Estimated by a model fitted to DFT

{"compound": "cubic CrN(100)/orthorhombic YF₃(010) interface", "method": "ML-r2SCAN+rVV10", "work of separation [J/m²]": 0.61}